Surrogate-model predictions

[ML-predicted r2SCAN+rVV10] rhombohedral Al₂O₃(0001) covered by tetragonal VNi₃(112) (remark: this method failed a lab check: work of separation): interfacial work of separation = 1.97 J/m^2
[ML-predicted r2SCAN+rVV10] Fm-3m Rh2P(110) on F-43m BAs(110) (remark: this method failed a lab check: work of separation): interfacial work of separation = 2.07 J/m^2